crystal, space group, case, functional, remark, transition level above valence band (0/-1) [eV]
aluminum titanium oxide (Al₄TiO₈), C2/m, point defect Ag_Ti, ML-HSE06, further charges may be stable, 1.56
Ga8B39As16P, C2, Mg on Ga's site, ML-HSE06, further charges may be stable, 0.19
LaOF, R3̄m, point defect Eu_La, ML-DD-RSH-CAM, further charges may be stable, 4.75
ordered Cd₀.₅Zn₀.₅SiP₂, I4̄, point defect Fe_Zn, ML-r2SCAN with HSE06 band edges, further charges may be stable, 1.63
rubidium dysprosium oxide (RbDyO₂), R3̄m, point defect F_O, ML-r2SCAN with HSE06 band edges, further charges may be stable; 4f levels left out, 5.25
BaAlF5, P21/c, F vacancy, ML-HSE06, further charges may be stable, 8.38
InAl4S7, Pmn21, S on In's site, ML-HSE06, further charges may be stable, 0.96
Sb₂O₅, C2/m, point defect Va_Sb, ML-r2SCAN with HSE06 band edges, further charges may be stable, 1.82
Si, Cmcm, point defect As_Si, ML-r2SCAN with HSE06 band edges, further charges may be stable, 1.22
K2ZrSi3O9, P63/m, Nb on Zr's site, ML-HSE06, further charges may be stable, 5.55
SiS2, I-42d, I on S's site, ML-DD-RSH-CAM, further charges may be stable, 3.61
ordered ZnGe₀.₅Si₀.₅P₂, I4̄, point defect Li_Zn, ML-HSE06, further charges may be stable, 0.03
Cu6TaNbSe8, F-43m, Cr on Nb's site, ML-DD-RSH-CAM, further charges may be stable, 1.09
Bi₂O₂(SeO₃), Aem2, point defect N_O, ML-HSE06, further charges may be stable, 1.05
Sr5Sb3Cl3O10, P-4, N on O's site, ML-r2SCAN with HSE06 band edges, further charges may be stable, 1.24
BaFeSi₃O₉, I222, point defect Feᵢ, ML-r2SCAN with HSE06 band edges, further charges may be stable, 2.65